Estimates, from a fitted model

Columns: ML-estimated band gap [electron-volts]; ML-estimated energy of formation [eV per atom]
RhB₀.₉Fe₀.₁O₃ [R-3c, rhombohedral] is 2.03 -1.8
BaHgGeS₄ is 3.12 -1.0
Na3SeF is 3.71 -1.9
BaAg₁.₉K₀.₁SnS₄ is 1.83 -0.9
CdIn₂Se₂.₆Te₁.₄ is 1.56 -0.59
La₀.₀₅Sm₀.₉₅C₆N₉ is 4.22 0.01
RbBaF3 is 9.91 -3.6
Cs2CdGe3O8 [P212121] is 4.45 -1.9
K₂Bi₈O₁₃ (potassium bismuth oxide) is 2.83 -1.3
CsCuBr₂.₂₅I₀.₇₅ is 1.57 -1.1
Ga₀.₄₃Sb₁.₅₇Te₀.₃ is 0.43 -0.16
Na2GeS2Se is 2.79 -1.0
Ba₀.₉₄Ca₀.₀₆O (barium calcium oxide) is 4.20 -2.9
PbTe₀.₆Se₀.₃₅S₀.₀₄₅Pt₀.₀₀₅ [Fm-3m, cubic] is 0.28 -0.41
CsPbCI₃F is 2.18 -1.0
Al₀.₉₂Fe₀.₀₈VTe₂O₈ is 2.50 -1.9
In₀.₉₂Ni₀.₀₈TaO₄ (indium nickel tantalum oxide) is 4.57 -2.6
K4Mg(GeSe3)2 is 2.48 -1.1
Gd₂W₃O₁₂ (gadolinium tungsten oxide) is 4.44 -2.7
InGaS₂ (indium gallium sulfide) is 1.84 -0.72
Sb1.2As0.8Se3 is 1.26 -0.21
ReI4N is 1.27 0.00
Eu₀.₉₇Tb₀.₀₃CoO₃ (europium terbium cobalt oxide) [P4mm, tetragonal] is 1.43 -2.4
BiI₀.₁₆Br₀.₈₄ is 0.27 -0.47